# Machine-learning estimates for possibly hypothetical materials (not first-principles results)

Task: estimate the ML-r2SCAN with hybrid band edges result for the InAs/Al0.8Ba0.2O1.4 interface (remark: a learned potential made the glass; this method failed a lab check).
Answer: conduction band offset (CBO, the insulator relative to the semiconductor) 3.56 eV